NaY(BH4)4 (sodium yttrium borohydride) [P21/c] was studied in ML-r2SCAN (remark: without LO-TO splitting), where its ω_max(Γ) equals 2599 cm^-1.